Machine-learning estimates, not calculations

Crystal	Case	Functional	Remark	Result
GaN	Mg-Ba pair (Mg(Ga)–Ba(Ga))	surrogate HSE06	shallow levels aren't counted	trap level Et − Ev (2-/1-) 1.69 eV
ferroelectric orthorhombic HfO₂	N-Fe pair (N(O)–Fe(Hf))	surrogate HSE06	shallow levels aren't counted	trap level Et − Ev (1+/2+) 1.9 eV